Machine-learning estimates, not calculations

formula	symmetry	system	method	remark	result
β-Ga2O3	-	1NN complex of Mo substituting for Ga with the Hf-on-Ga substitution	ML-HSE06	-	fixed-charge binding energy (q = +3) -0.69 eV
polar orthorhombic HfO2	Pca21	Ba at a Hf site paired with F substituting for O	surrogate HSE06	-	complex binding energy for total charge -3 0.78 eV
α-Al2O3	-	Fe on the Al site next to a H_i interstitial	ML-HSE06	-	binding energy (positive if they attract) (Fe_Al(+1) + H_i(+1) → Fe_Al–H_i(+2)) -0.21 eV
diamond cubic Si	Fd-3m	In_Si-Pd_Si pair	ML-predicted HSE06	-	pair binding energy at total charge 0 0.99 eV
bixbyite In2O3	-	complex of Sr at a site normally held by In and the Cu_i defect at nearest-neighbour separation	surrogate HSE06	-	binding energy (positive if they attract) (between neutral defects) 2.67 eV
rutile SnO2	P42/mnm	S-on-O substitution paired with one C atom in an interstitial position at nearest-neighbour distance	ML-HSE06	-	binding energy for all-neutral constituents 0.39 eV
hexagonal La2O3	-	beryllium substituting for lanthanum paired with selenium replacing an oxygen atom	estimated HSE06	-	binding energy at E_F = the conduction band's bottom 1.21 eV
wurtzite GaN	-	Zr on the Ga sublattice immediately neighbouring one Fe atom in place of a host Ga atom	ML-predicted HSE06	-	binding energy of the neutral pair 1.15 eV
MgO	-	I_int^-1, rock-salt	ML-r2SCAN	-	energy barrier for diffusion (excluding formation) 1.62 eV
SiC	P63mc	Sr on C moving with a neighbouring V_C with charge +2, 4H	ML-estimated r2SCAN	-	long-range migration barrier 4.75 eV
InGaZnO4	P2/m	1NN complex of Na on the Ga sublattice with the Fe interstitial, an ordered alloy	estimated HSE06	-	binding energy (positive if they attract) (between neutral defects) 4.96 eV
wurtzite AlN	-	La on Al's site next to a vacancy of N	surrogate HSE06	-	binding energy (attraction positive) for La_Al(0) + v_N(-2) → La_Al–v_N(-2) 2.22 eV
α-quartz SiO2	-	Hf atom occupying a Si site beside an As atom occupying an O site	ML-estimated HSE06	-	binding energy (positive if they attract) (As_O(-1) + Hf_Si(0) → As_O–Hf_Si(-1)) 0.42 eV
monoclinic ZrO2	P21/c	As on the Zr site paired with Ga in place of one Zr atom	ML-HSE06	shallow levels aren't counted	depth of the +2/+1 level below the CBM 4.77 eV
Si2N2O	Cmc21	Ga migration by the interstitial mechanism, orthorhombic, charge 0	ML-r2SCAN	-	migration energy 0.67 eV
wurtzite ZnO	-	Sr_Zn-Cu_i complex	ML-HSE06	-	complex binding energy for total charge +1 0.14 eV